{"compound": "As0.06S0.94 glass", "method": "ML-r²SCAN+rVV10", "remark": "a learned potential made the glass", "density ρ [g/cm^3]": 2.14}
{"compound": "amorphous Ti48La40Nb12 oxide", "method": "ML-r²SCAN+rVV10", "remark": "a learned potential made the glass", "density ρ [g/cm^3]": 5.13}
{"compound": "amorphous Sb24Sn36Te25S15", "method": "ML-r²SCAN+rVV10", "remark": "a learned potential made the glass", "density ρ [g/cm^3]": 5.67}
{"compound": "amorphous Si64Mg36 oxynitride with 39% N", "method": "ML-r²SCAN+rVV10", "remark": "a learned potential made the glass", "density ρ [g/cm^3]": 2.84}
{"compound": "glassy Sn0.71W0.24Ta0.05Ox", "method": "ML-r²SCAN+rVV10", "remark": "a learned potential made the glass", "density ρ [g/cm^3]": 6.57}
{"compound": "Ti0.84Si0.16O2 glass", "method": "ML-r²SCAN+rVV10", "remark": "a learned potential made the glass", "density ρ [g/cm^3]": 3.60}
{"compound": "amorphous Nb54Ti34Ta9Ba3 oxide", "method": "ML-r²SCAN+rVV10", "remark": "a learned potential made the glass", "density ρ [g/cm^3]": 4.62}
{"compound": "As0.4Te0.26Se0.18S0.16 glass", "method": "ML-r²SCAN+rVV10", "remark": "a learned potential made the glass", "density ρ [g/cm^3]": 4.58}
{"compound": "amorphous B53Ti47 oxide", "method": "ML-r²SCAN+rVV10", "remark": "a learned potential made the glass", "density ρ [g/cm^3]": 2.93}
{"compound": "Mg0.42As0.22Sb0.04B0.32 glass", "method": "ML-r²SCAN+rVV10", "remark": "a learned potential made the glass", "density ρ [g/cm^3]": 3.31}
{"compound": "In0.58Ga0.21Al0.21O1.5 glass", "method": "ML-r²SCAN+rVV10", "remark": "a learned potential made the glass", "density ρ [g/cm^3]": 5.88}
{"compound": "non-crystalline Ni0.69B0.31", "method": "ML-r2SCAN", "remark": "a learned potential made the glass", "density ρ [g/cm^3]": 8.06}
{"compound": "amorphous Sc oxynitride with 14% N", "method": "ML-r²SCAN+rVV10", "remark": "a learned potential made the glass", "density ρ [g/cm^3]": 3.83}
{"compound": "Si0.61P0.21Ti0.18O2.105 glass", "method": "ML-r²SCAN+rVV10", "remark": "a learned potential made the glass", "density ρ [g/cm^3]": 2.45}
{"compound": "non-crystalline Ta0.54Ni0.46", "method": "ML-r2SCAN", "remark": "a learned potential made the glass", "density ρ [g/cm^3]": 14.25}
{"compound": "Ga0.2Ge0.17As0.16Se0.47 glass", "method": "ML-r²SCAN+rVV10", "remark": "a learned potential made the glass", "density ρ [g/cm^3]": 4.76}
{"compound": "La0.57Hf0.43O1.715 glass", "method": "ML-r²SCAN+rVV10", "remark": "a learned potential made the glass", "density ρ [g/cm^3]": 7.49}
{"compound": "amorphous Ti96Mg4 oxynitride with 11% N", "method": "ML-r²SCAN+rVV10", "remark": "a learned potential made the glass", "density ρ [g/cm^3]": 4.00}
{"compound": "amorphous Si62Ni38 oxynitride with 43% N", "method": "ML-r²SCAN+rVV10", "remark": "a learned potential made the glass", "density ρ [g/cm^3]": 3.39}
{"compound": "In0.51Ga0.26Al0.16Zn0.07O1.465 glass", "method": "ML-r²SCAN+rVV10", "remark": "a learned potential made the glass", "density ρ [g/cm^3]": 5.87}
{"compound": "Al0.42Si0.31Mg0.27O1.52 glass", "method": "ML-r²SCAN+rVV10", "remark": "a learned potential made the glass", "density ρ [g/cm^3]": 2.84}
{"compound": "Al0.63Si0.31B0.06O1.655 glass", "method": "ML-r²SCAN+rVV10", "remark": "a learned potential made the glass", "density ρ [g/cm^3]": 2.76}
{"compound": "silicon yttrium oxynitride glass (Y/(Si+Y) = 0.17, N/(N+O) = 0.36)", "method": "ML-r²SCAN+rVV10", "remark": "a learned potential made the glass", "density ρ [g/cm^3]": 3.14}
{"compound": "amorphous Pd61Ti39 oxide", "method": "ML-r²SCAN+rVV10", "remark": "a learned potential made the glass", "density ρ [g/cm^3]": 5.21}
{"compound": "Ta0.82Al0.18O2.32 glass", "method": "ML-r²SCAN+rVV10", "remark": "a learned potential made the glass", "density ρ [g/cm^3]": 6.92}
{"compound": "glassy SiAlLaOx (Si:Al:La = 87:9:4)", "method": "ML-r²SCAN+rVV10", "remark": "a learned potential made the glass", "density ρ [g/cm^3]": 2.43}
{"compound": "Al0.46Zr0.36Hf0.18O1.77 glass", "method": "ML-r²SCAN+rVV10", "remark": "a learned potential made the glass", "density ρ [g/cm^3]": 5.44}
{"compound": "As0.27P0.04Te0.69 glass", "method": "ML-r²SCAN+rVV10", "remark": "a learned potential made the glass", "density ρ [g/cm^3]": 5.43}
{"compound": "Fe0.49Ga0.11P0.4 glass", "method": "ML-r2SCAN", "remark": "a learned potential made the glass", "density ρ [g/cm^3]": 6.16}
{"compound": "amorphous Hf62Y32La6 oxynitride with 24% N", "method": "ML-r²SCAN+rVV10", "remark": "a learned potential made the glass", "density ρ [g/cm^3]": 8.02}
{"compound": "amorphous Al63Si34Ti3 oxide", "method": "ML-r²SCAN+rVV10", "remark": "a learned potential made the glass", "density ρ [g/cm^3]": 2.85}
{"compound": "Ge0.46Sb0.13Se0.41 glass", "method": "ML-r²SCAN+rVV10", "remark": "a learned potential made the glass", "density ρ [g/cm^3]": 5.02}